Surrogate-model predictions

| Compound | Functional | Remark | W_sep [J/m²] |
|---|---|---|---|
| hexagonal LiO(0001) with a trigonal TiSe2(0001) overlayer | surrogate r2SCAN+rVV10 | this method failed a lab check: work of separation | 0.53 |
| interface between Cd(0001) and Ti-terminated 211 MAX-type Ti2SnC(0001) | surrogate r2SCAN+rVV10 | this method has passed no lab check, and failed one on pairs that react | 2.84 |
| Pnnm NiSb2(010) on Pm-3n Nb3Au(110) | surrogate r2SCAN+rVV10 | - | 2.9 |
| GdFeO3-type SrRuO3(010) with a face-centered cubic Al(110) overlayer | surrogate r2SCAN+rVV10 | - | 3.56 |
| tetragonal Mo3B2(100) with a cubic Co2MnSi(211) overlayer | surrogate r2SCAN+rVV10 | - | 4.06 |
| chalcopyrite-type CuPN2(101) with a NaCl-type InTe(110) overlayer | surrogate r2SCAN+rVV10 | this method failed a lab check: work of separation | 1.44 |
| layered perovskite Ca3Ti2O7(110) with a tetragonal Hf2Si(101) overlayer | surrogate r2SCAN+rVV10 | this method failed a lab check: work of separation | 1.71 |
| I4/mcm Ta2Ni(211) on P63/mmc Ti3SiC2(0001) | surrogate r2SCAN+rVV10 | - | 5.16 |
| tetragonal AgAlSe2(101) with a cubic GeTe(100) overlayer | surrogate r2SCAN+rVV10 | - | 0.42 |
| orthorhombic Na2PtO2(010) with a L-Mg2NF(001) overlayer | surrogate r2SCAN+rVV10 | - | 0.84 |
| matlockite-type PbBrF(001) with a hexagonal C(0001) overlayer | surrogate r2SCAN+rVV10 | this method failed a lab check: work of separation | 0.24 |
| Pm-3m YbHg(100) on Pnma Ir2Si(010) | surrogate r2SCAN+rVV10 | - | 3.34 |